Surrogate-model predictions for real and hypothetical materials

ML-r2SCAN, quasi-harmonic to first order run on LaAl8Fe5Co3Ag4 in I4/mmm finished: αV/3 at 300 K (r2SCAN) = 13.0 ppm/K